However they are worded, all statements below give machine-learned estimates of the named method's results, not calculations or measurements. Some random noise has been added.

The binding energy (separated minus paired, all defects neutral) for Ge (Fd-3m) in which a vacancy has captured the Nb interstitial, according to ML-HSE06, is 2.9 eV.
We consider TiN(001) deposited over Ti at an areal density of 7.5 nm^-2 on SiC(110) (zinc blende structure) (remark: not checked against measurements), for which the ML-r2SCAN interfacial work of separation (both surfaces relaxed, impurity retained by the one that binds it more strongly) is 2.3 J/m2.
The ML-HSE06 pair binding energy (neutral charge states, negative if unbound) for the Mg_Si substitutional defect in the first coordination shell of a single P atom replacing Si in silicon is 2.00 eV.
For reference, the ML-HSE06 pair binding energy (energy of the isolated neutral defects minus that of the neutral pair) for the C_i defect with interstitial Au as its nearest neighbour in silicon is 1.4 eV.
For a vacancy on the O sublattice and the Nb-on-Ti substitution on neighbouring sites in TiO2 (P42/mnm), the ML-HSE06 defect-pair binding energy (all species neutral, positive for attraction) is -0.3 eV.
The ML-r2SCAN value of the relaxed film-substrate work of separation for Ag(111)/LaOBr(001) (matlockite structure) with Mn at 0.33 monolayer coverage between film and substrate (remark: not checked against measurements) is 0.4 J/m2.
Q: What is the ML-HSE06 binding energy (neutral pair relative to its separate neutral parts, positive if bound) for the first-neighbour pair formed by substitutional Ag on the Ge site and the Ni interstitial in SiGe, ordered as zinc blende (the real alloy is random)? A: 1.5 eV.
With the ML-HSE06 functional, the pairwise binding energy for the nearest-neighbour configuration of one Zr atom in an interstitial position and Sb substituting for N in BN (P63/mmc) (remark: all defects neutral) works out to 1.0 eV.
For the bulk-to-interface segregation energy for Ge at a site normally held by Si at the buried interface of GdSi2-covered Si(001) (remark: an idealized interface), the ML-r2SCAN value is about -0.2 eV.
For the complex formed when interstitial vanadium joins a vacant site bordered by three Se in substitutional positions in germanium, ML-HSE06 gives the interstitial trapping energy (energy before capture minus energy after, neutral charge states throughout) as 1.68 eV.
Within ML-HSE06, the neutral-pair binding energy (positive when the pair is more stable than its separate neutral parts) for WS2 (P63/mmc) with the Co interstitial sitting right next to substitutional Sb on the S site comes to 0.74 eV.
Evaluating the binding energy (neutral pair relative to its separate neutral parts, positive if bound) for one P atom in place of a host O atom in the first coordination shell of Na at an interstitial site in Cu2O with ML-HSE06 gives about 1.9 eV.
For the Pt(001)/PtCoO2(11-20) (delafossite structure) boundary decorated with a sheet density of 9.2e14 Al atoms per cm² (remark: not checked against measurements), the impurity-modified work of separation expected from ML-r2SCAN is 3.2 J/m².
